crystal	symmetry	case	method	CV [MJ/(m³ K)]
Al1 Br2 O3 Rb1 Zn2	C2, monoclinic	300 K	ML-r2SCAN	1.53
sodium tellurite	P21/c, monoclinic	300 K	ML-r2SCAN	2.36
Ba3 Li6 Nb2 O11	Pmma, orthorhombic	300 K	ML-r2SCAN	2.60
Ba1 Bi2 O6 Pt1	R-3, rhombohedral	300 K	ML-r2SCAN	2.07